Provenance: each value below was estimated by a machine-learned model emulating the named method, and none was calculated or measured. Some random noise has been added.

ML-estimated HSE06 puts the binding energy (cost of moving the two defects far apart, all species neutral) for a pair of adjacent defects in single-layer WS₂ comprising an adsorbed Pd atom and one Pd atom adsorbed on the sheet at 1.3 eV.
The ML-estimated r²SCAN functional places the interface segregation energy for a single Ag interstitial at the junction of IrSi (MnP type) and Si(110) (remark: an idealized interface) at -2.08 eV.
As for a ruthenium–germanium defect pair (Ru_i–Ge_Si) in N2OSi2 (Cmc21), the binding energy for neutral pair from neutral constituents (> 0 is attractive) with ML-estimated HSE06 comes out at 1.4 eV.
We consider an interface holding 6.0e14 S atoms per square centimetre between Cr(110) and Zr-terminated orthorhombic perovskite-structured SrZrO₃(101) (remark: this method failed a lab check: a work of adhesion's change between two substrates), for which the ML-estimated r2SCAN+rVV10 film-substrate work of separation (including relaxation, with the impurity remaining on the surface where it is more stable) is about 0.6 J/m^2.
